# Properties predicted by machine learning for known or invented materials

[ML-HSE06 + SOC] CdSe/Cd₀.₀₆₂₅Zn₀.₉₃₇₅Te heterojunction, coherently strained to (001)-oriented Zn₀.₁₂₅Cd₀.₈₇₅Se (remark: this method failed a lab check): valence band offset (CdSe relative to Zn₀.₉₃₇₅Cd₀.₀₆₂₅Te) = -0.81 eV
[ML-HSE06 + SOC] Ge₀.₄₃₇₅Si₀.₅₆₂₅/Ge₀.₃₄₃₇₅Si₀.₆₅₆₂₅ heterojunction, coherently strained to (001)-oriented AlAs₀.₄₃₇₅P₀.₅₆₂₅ (remark: this method failed a lab check): valence band offset (Si₀.₅₆₂₅Ge₀.₄₃₇₅ relative to Si₀.₆₅₆₂₅Ge₀.₃₄₃₇₅) = 0.07 eV